Estimated by a model fitted to DFT

compound & space group & system & method & remark & result \\
\hline
wurtzite GaN & - & zinc-on-gallium substitution complexed with an iodine-on-nitrogen substitution (Zn(Ga)–I(N)) & ML-HSE & - & binding energy for neutral pair from neutral constituents (> 0 is attractive) 3.94 eV \\
baddeleyite (ZrO₂) & - & zinc-on-zirconium substitution complexed with a tungsten-on-zirconium substitution (Zn(Zr)–W(Zr)) & ML-predicted HSE & - & binding energy for neutral pair from neutral constituents (> 0 is attractive) 5.21 eV \\
4H-SiC & P6₃mc, hexagonal & oxygen-on-silicon substitution complexed with a germanium-on-silicon substitution (O(Si)–Ge(Si)) & estimated HSE & - & binding energy for Ge(Si)× + O(Si)• -> (Ge(Si)-O(Si))• (> 0 is attractive) 0.15 eV \\
polar orthorhombic HfO₂ & - & migration of the nitrogen interstitial, q=+5 & ML-HSE & - & migration barrier 1.14 eV \\
alpha-Al₂O₃ & R3̄c, rhombohedral & carbon-on-oxygen substitution complexed with an arsenic-on-oxygen substitution (C(O)–As(O)) & ML-estimated HSE & shallow levels aren't counted & E(+2/+1) - E_VBM 2.8 eV \\
beta-Ga₂O₃ & - & yttrium-on-gallium substitution complexed with a nitrogen-on-oxygen substitution (Y(Ga)–N(O)) & ML-predicted HSE & - & binding energy for N(O)• + Y(Ga)× -> (N(O)-Y(Ga))• (> 0 is attractive) -0.28 eV \\
InGaZnO₄ & P2/m, monoclinic & lutetium-on-indium substitution complexed with a boron-on-gallium substitution (Lu(In)–B(Ga)), ordered alloy & estimated HSE & - & binding energy for neutral pair from neutral constituents (> 0 is attractive) 0.12 eV \\
Si2N2O & Cmc21 & Ga on Si's site next to Mg on Si's site & estimated HSE & - & binding energy for Ga(Si)′ + Mg(Si)′ -> (Ga(Si)-Mg(Si))′′ (> 0 is attractive) -0.38 eV \\
tetragonal SnO & - & lithium interstitial complexed with an iron interstitial (Liᵢ–Feᵢ) & estimated HSE & - & binding energy for Feᵢ• + Liᵢ• -> (Feᵢ-Liᵢ)•• (> 0 is attractive) -0.06 eV \\
low quartz (SiO₂) & - & copper interstitial complexed with an arsenic-on-silicon substitution (Cuᵢ–As(Si)) & ML-HSE & shallow levels aren't counted & E(+2/+1) - E_VBM 2.25 eV \\
2H-WSe2 & P63/mmc & Hf on W's site next to interstitial Li & ML-HSE & - & binding energy for Hf(W)′ + Liᵢ• -> (Hf(W)-Liᵢ)× (> 0 is attractive) 0.51 eV \\
diamond-cubic Ge & - & migration of the palladium interstitial, q=+1 & ML-estimated HSE & - & migration barrier 0.17 eV \\
diamond-cubic Si & - & migration of the gallium interstitial, q=-1 & ML-predicted r²SCAN & - & migration barrier 0.89 eV \\
bixbyite Sc₂O₃ & - & diffusion of the I(O)-Va(O) complex, q=+1 & estimated r²SCAN & - & migration barrier 2.9 eV \\
rhombohedral LaAlO₃ & - & antimony-on-lanthanum substitution complexed with a manganese-on-aluminum substitution (Sb(La)–Mn(Al)) & estimated HSE & shallow levels aren't counted & E(+3/+2) - E_VBM 1.45 eV \\
anatase TiO₂ & - & carbon interstitial complexed with a tin-on-titanium substitution (Cᵢ–Sn(Ti)) & ML-HSE & - & binding energy for Sn(Ti)× + Cᵢ• -> (Sn(Ti)-Cᵢ)• (> 0 is attractive) 0.11 eV \\
diamond (C) & - & lithium interstitial complexed with a substitutional beryllium impurity (Liᵢ–Be(C)) & ML-predicted HSE & shallow levels aren't counted & E(+1/0) - E_VBM 0.37 eV \\
HfZrO4 & Pc & Y on Hf's site next to Zn on Zr's site, an ordered alloy & estimated HSE & - & binding energy for Fermi level at the conduction band minimum (> 0 is attractive) -0.32 eV \\
garnet Y₃Al₅O₁₂ & - & migration of the molybdenum interstitial, q=+2 & estimated r²SCAN & - & migration barrier 1.2 eV \\
HfSiO4 & I41/amd & Fe on Hf's site next to interstitial Na & estimated HSE & - & binding energy for Fe(Hf)′ + Naᵢ• -> (Fe(Hf)-Naᵢ)× (> 0 is attractive) 1 eV \\
bixbyite In₂O₃ & Ia3̄, cubic & tellurium-on-oxygen substitution complexed with a magnesium-on-indium substitution (Te(O)–Mg(In)) & estimated HSE & - & binding energy for Fermi level at the conduction band minimum (> 0 is attractive) 0.44 eV \\
zinc-blende InP & - & strontium-on-indium substitution complexed with a carbon-on-phosphorus substitution (Sr(In)–C(P)) & surrogate HSE & - & binding energy for C(P)′ + Sr(In)• + h⁺ -> (C(P)-Sr(In))• (> 0 is attractive) 0.78 eV \\
rutile GeO₂ & - & migration of the manganese interstitial, q=0 & surrogate r²SCAN & - & migration barrier 0.38 eV \\
zincite (ZnO) & - & zinc self-interstitial complexed with an indium-on-zinc substitution (Znᵢ–In(Zn)) & ML-HSE & shallow levels aren't counted & E(+3/+1) - E_VBM 2.22 eV \\